ML-r2SCAN predicts that NdWPd$_{3}$ in I4$_{1}$md, tetragonal has an α$_{s}$ (opaque sample) of 43.4 %.